These calculated values have been blurred a little, so none is exact.

Method: approximate HSE06; property: peak energy of the highest guest-atom jump; structure: vacancy-assisted diffusion of substitutional oxygen on nitrogen sites in hexagonal BN (charge state +2) (remark: The guest and the vacancy have formal charges of one sign, so they may repel, and be kept together only by the definition; At the highest saddle the closed shell isn't the lowest electronic state); value: 5.59 eV.
With exchange and correlation described by approximate HSE06, the peak energy of the highest guest-atom jump for vacancy-assisted diffusion of substitutional nitrogen on sulfur sites in zinc blende ZnS (charge state -1) (remark: The lowest form's or the saddle's largest moves, in the smaller cell and then in HSE06, add up to over 0.8 Å, so HSE06's value is less sure) is 3.30 eV.
For reference, the approximate HSE06 peak energy of the highest guest-atom jump for vacancy-assisted diffusion of substitutional chlorine on oxygen sites in α-quartz GeO2 (charge state +1) is 4.13 eV.
We consider vacancy-assisted diffusion of substitutional chlorine on oxygen sites in θ-Al2O3 (charge state +1) (remark: At the highest saddle the closed shell isn't the lowest electronic state), for which the approximate r2SCAN peak energy of the highest guest-atom jump is 4.19 eV.
The approximate r2SCAN prediction for the peak energy of the highest guest-atom jump of vacancy-assisted diffusion of substitutional arsenic on nitrogen sites in WC-type TaN is 4.86 eV.
The value we adopt for the approximate r2SCAN peak energy of the highest guest-atom jump of vacancy-assisted diffusion of substitutional sulfur on oxygen sites in rutile TiO2 (charge state +2) is about 0.2 eV.
Within the approximate r2SCAN approximation, the peak energy of the highest guest-atom jump for vacancy-assisted diffusion of substitutional magnesium on tungsten sites in W takes the value about 0.50 eV.
Going by approximate r2SCAN, the peak energy of the highest guest-atom jump for vacancy-assisted diffusion of substitutional tin on aluminum sites in AlN (charge state -2) should be about 1.37 eV.
Entry for vacancy-assisted diffusion of substitutional hafnium on aluminum sites in AlN (charge state -2): approximate r2SCAN peak energy of the highest guest-atom jump = 0.97 eV.
